Machine-learning estimates for real and hypothetical materials

1. Y2UO6 (P212121), U and Y on each other's sites, charge: 0: ML-r²SCAN energy cost of swapping two nearby atoms 1.4 eV
2. NiV2Te4 (C2/m), Ni–V exchange defect, charge: 0: ML-r²SCAN energy cost of swapping two nearby atoms 0.6 eV
3. Lu2Pt2O7 (Fd-3m), Lu and Pt on each other's sites, charge: 0: ML-r²SCAN energy cost of swapping two nearby atoms 3.9 eV
4. Sr₄IrBi (C2/c, no. 15), Bi/Ir site exchange, charge: 0: ML-r²SCAN energy cost of swapping two nearby atoms 1.7 eV
5. Y5AgSe8 (Ama2), pair of Se_Y and Y_Se antisite defects, charge: 0: ML-r²SCAN energy cost of swapping two nearby atoms 4.8 eV
6. Y2TiMoO8 (I-4), Mo and Ti on each other's sites, charge: 0: ML-r²SCAN energy cost of swapping two nearby atoms 1.6 eV
7. BaCaAuO3 (Pbcn), Ba and O on each other's sites, charge: 0: ML-r²SCAN energy cost of swapping two nearby atoms 7.6 eV
8. Ca3InFeO6 (R-3c), pair of Fe_In and In_Fe antisite defects, charge: 0: ML-r2SCAN+U energy cost of swapping two nearby atoms 0.8 eV
9. Fe2WSi (P4/mmm), pair of Fe_W and W_Fe antisite defects, charge: 0: ML-r²SCAN energy cost of swapping two nearby atoms 0.6 eV
10. ZnS (P63mc), S and Zn on each other's sites, charge: 0: ML-r²SCAN energy cost of swapping two nearby atoms 7.5 eV
11. cobalt monogermanide (CoGe) (Pnma), pair of Ge_Co and Co_Ge antisite defects, charge: 0: ML-r²SCAN energy cost of swapping two nearby atoms 3.3 eV
12. zinc telluride (ZnTe) (P3_221), pair of Zn_Te and Te_Zn antisite defects, charge: 0: ML-r2SCAN+rVV10 energy cost of swapping two nearby atoms 4.1 eV